Estimated by a model fitted to DFT

Crystal & Theory & Remark & Result \\
\hline
bcc V (110)/monoclinic NbSe3 (10-1) junction & surrogate r2SCAN+rVV10 & - & separation work 2.42 J m⁻² \\
Nb2C (01−11)/K (110) interface & surrogate r2SCAN+rVV10 & this method has passed no lab check, and failed one on pairs that react & ideal work of separation (W_sep) 0.9 J m⁻² \\
fcc Co (110)/cubic La (110) junction & surrogate r2SCAN+rVV10 & - & separation work 3.6 J m⁻² \\
Sr-terminated SrSnO3 (010)/Zn (0001) interface & surrogate r2SCAN+rVV10 & this method failed a lab check: a work of adhesion's change between two substrates & ideal work of separation (W_sep) 0.91 J m⁻² \\
La2O3 (0001)/Sr (001) interface & surrogate r2SCAN+rVV10 & this method failed a lab check: a work of adhesion's change between two substrates & ideal work of separation (W_sep) 0.72 J m⁻² \\
tetragonal MoSi2 (101)/hexagonal SrCuAs (10-10) junction & surrogate r2SCAN+rVV10 & this method failed a lab check: work of separation & separation work 1.56 J m⁻² \\
CuAu(101) on Ti-ended Ti3SiC2(0001) (312 MAX structure) & surrogate r2SCAN+rVV10 & this method has passed no lab check, and failed one on pairs that react & ideal work of separation (W_sep) 3.99 J m⁻² \\
tetragonal AgIn5Se8 (001)/trigonal Te (10-10) junction & surrogate r2SCAN+rVV10 & - & separation work 0.26 J m⁻² \\
Im-3m Ta(110) on P-31m SrSb2O6(11-20) & surrogate r2SCAN+rVV10 & this method failed a lab check: work of separation & separation work 4.36 J m⁻² \\
cubic CoSi2 (110)/orthorhombic PtO2 (010) junction & surrogate r2SCAN+rVV10 & this method failed a lab check: work of separation & separation work 4.24 J m⁻² \\
R-3m B13C2(01-12) on Imma BaAg2(011) & surrogate r2SCAN+rVV10 & - & separation work 2.2 J m⁻² \\
tetragonal AlInP2 (001) [zincblende (100)]/rhombohedral NaInS2 (10-14) junction & surrogate r2SCAN+rVV10 & - & separation work 0.81 J m⁻² \\
hexagonal Be (0001)/tetragonal Fe2B (211) junction & surrogate r2SCAN+rVV10 & - & separation work 4.45 J m⁻² \\
trigonal Ag2F (10-10)/orthorhombic YGe3 (001) junction & surrogate r2SCAN+rVV10 & - & separation work 1.85 J m⁻² \\
cubic YbHg (111)/rhombohedral Ti8C5 (01-12) junction & surrogate r2SCAN+rVV10 & - & separation work 2.02 J m⁻² \\
C54-type TiSi2 (111)/Rh (001) interface & surrogate r2SCAN+rVV10 & this method has passed no lab check, and failed one on pairs that react & ideal work of separation (W_sep) 5.27 J m⁻² \\
rhombohedral CrBr3 (0001)/cubic CdF2 (111) junction & surrogate r2SCAN+rVV10 & - & separation work 0.29 J m⁻² \\
pyrite-type PdAs2 (100)/L12 VIr3 (100) junction & surrogate r2SCAN+rVV10 & - & separation work 3.64 J m⁻² \\
trigonal Sb2Te (0001)/rhombohedral RbTbSe2 (0001) junction & surrogate r2SCAN+rVV10 & this method failed a lab check: work of separation & separation work 0.29 J m⁻² \\
zinc-blende BeTe (110)/tetragonal PbTiO3 (210) junction & surrogate r2SCAN+rVV10 & - & separation work 0.76 J m⁻² \\
rutile-type SiO2 (110)/CuZn (110) interface & surrogate r2SCAN+rVV10 & this method failed a lab check: a work of adhesion's change between two substrates & ideal work of separation (W_sep) 0.64 J m⁻² \\
trigonal Ti3O (0001)/hexagonal WN (0001) junction & surrogate r2SCAN+rVV10 & - & separation work 7.77 J m⁻² \\
trigonal Ag2F (01-11)/B2 YAg (110) junction & surrogate r2SCAN+rVV10 & - & separation work 3.11 J m⁻² \\
hexagonal ScTe (10-10)/rhombohedral PtTe (0001) junction & surrogate r2SCAN+rVV10 & - & separation work 0.34 J m⁻² \\
hexagonal CuS (0001)/hexagonal LaZn5 (0001) junction & surrogate r2SCAN+rVV10 & - & separation work 2.28 J m⁻² \\
V-terminated V3Si (001)/Cu (111) interface & surrogate r2SCAN+rVV10 & this method has passed no lab check, and failed one on pairs that react & ideal work of separation (W_sep) 3.2 J m⁻² \\
PdCoO2 (01−11)/Sn (100) interface & surrogate r2SCAN+rVV10 & this method has passed no lab check, and failed one on pairs that react & ideal work of separation (W_sep) 1.99 J m⁻² \\
trigonal Zr5Te6 (11-20)/tetragonal Nb5Se4 (100) junction & surrogate r2SCAN+rVV10 & - & separation work 0.8 J m⁻² \\
rhombohedral FeBO3 (10-11)/cubic InSb (110) junction & surrogate r2SCAN+rVV10 & - & separation work 0.65 J m⁻² \\
monoclinic Nb2O5 (100)/rhombohedral CaMgC2O6 (10-11) junction & surrogate r2SCAN+rVV10 & - & separation work 0.89 J m⁻² \\
Fm-3m PaN(100) on I4/mmm Ba2ZnN2(110) & surrogate r2SCAN+rVV10 & this method failed a lab check: work of separation & separation work 2.69 J m⁻² \\
zinc blende-type SiC (110)/RuAl (110) interface & surrogate r2SCAN+rVV10 & this method failed its lab check & ideal work of separation (W_sep) 3.71 J m⁻² \\